Properties predicted by machine learning

orthorhombic Ba3Zn2S5 (Cmce) by ML-r²SCAN => net magnetization 0.000 μB/atom
orthorhombic La32MnNb7O40 (Ibca) by ML-r²SCAN => net magnetization 0.003 μB/atom
rhombohedral Sb2Te2Se (R-3m) by ML-optB86b-vdW => net magnetization 0.000 μB/atom
Zr2MnCu2Se6 (R3m) by ML-r²SCAN => net magnetization 0.000 μB/atom
monoclinic YRuZn2 (P2_1/m) by ML-GGA-PBEsol => net magnetization 0.000 μB/atom
trigonal PdGeF6 (P-31c) by ML-r²SCAN => net magnetization 0.000 μB/atom
orthorhombic YRuAl4 (Pmma) by ML-r²SCAN => net magnetization 0.000 μB/atom
trigonal Sc2TaC2Br (P-3m1) by ML-GGA-PBEsol => net magnetization 0.000 μB/atom